Estimates, from a fitted model

compound | ML-estimated band gap [electron-volts]
Cs2MnC2 2.17
Pb0.69Sn0.31Se 0.08
SmNbS4 1.58
RbPPb0.9Cd0.1S4 2.53
La3AgGeCu3Se10 1.28
CaSc2Te4 0.99
Fe4Ta2Te9 0.24
ordered CdSnSb1.5As0.5 0.09